crystal	symmetry	method	result
ScPb	I41/amd	ML-DFT (r2SCAN)	electronic density of states at the Fermi level N(EF) 0.56 per eV per atom
rhombohedral TlSbF₆	R3̄	ML-DFT (r2SCAN)	phonon free energy at 200 K 21 meV per atom